Surrogate-model predictions

| compound | theory | remark | work of separation [J/m²] |
|---|---|---|---|
| P-62m Pd2Si(11-21) on P63/mmc Nb2GaC(0001) | ML-predicted r²SCAN+rVV10 | - | 4.2 |
| Cu$_{3}$Al(001) [Pmmn]/TcP$_{3}$(100) [Pnma] | ML-predicted r²SCAN+rVV10 | this method failed a lab check: work of separation | 2.2 |
| PtSi(100) [Pnma]/Na(100) [Im$\bar{3}$m] | ML-predicted r²SCAN+rVV10 | - | 1.7 |
| YbIn(100) [Pm$\bar{3}$m]/Ge$_{4}$As$_{2}$Te$_{7}$(0001) [R$\bar{3}$m] | ML-predicted r²SCAN+rVV10 | this method failed a lab check: work of separation | 1.6 |
| Rh(111) deposited on LaOBr(001) (matlockite structure) | ML-predicted r²SCAN+rVV10 | this method failed a lab check: a work of adhesion's change between two substrates | 0.6 |
| AlB$_{2}$(0001) [P6/mmm]/Pb(100) [Fm$\bar{3}$m] | ML-predicted r²SCAN+rVV10 | - | 1 |
| PdGa(100) [P2$_{1}$3]/V$_{3}$Si(100) [Pm$\bar{3}$n] | ML-predicted r²SCAN+rVV10 | - | 3.9 |
| Co$_{2}$Si(101) [Pnma]/Sn$_{2}$S$_{3}$(101) [Pnma] | ML-predicted r²SCAN+rVV10 | this method failed a lab check: work of separation | 1.9 |
| Er(0001) [P6$_{3}$/mmc]/HoRh(111) [Pm$\bar{3}$m] | ML-predicted r²SCAN+rVV10 | - | 3.2 |
| Ho(10$\bar{1}$0) [P6$_{3}$/mmc]/RbF(100) [Fm$\bar{3}$m] | ML-predicted r²SCAN+rVV10 | this method failed a lab check: work of separation | 0.6 |
| La(001) deposited on Nb$_{2}$C(01$\bar{1}$2) (anti-CdI2 structure) | ML-predicted r²SCAN+rVV10 | this method has passed no lab check, and failed one on pairs that react | 2.7 |
| P4/nmm ZrS(001) on Pna21 CdP2(110) | ML-predicted r²SCAN+rVV10 | this method failed a lab check: work of separation | 0.5 |
| TiB$_{2}$(10$\bar{1}$2) [P6/mmm]/SrTiN$_{2}$(001) [P4/nmm] | ML-predicted r²SCAN+rVV10 | this method failed a lab check: work of separation | 1.5 |
| MoSi$_{2}$(001) [I4/mmm]/La(111) [Fm$\bar{3}$m] | ML-predicted r²SCAN+rVV10 | - | 3.4 |
| P63/mmc Ru(0001) on Im-3m V(100) | ML-predicted r²SCAN+rVV10 | - | 5.2 |
| W(100) [Pm$\bar{3}$n]/CaCN$_{2}$(01$\bar{1}$2) [R$\bar{3}$m] | ML-predicted r²SCAN+rVV10 | this method failed a lab check: work of separation | 1.4 |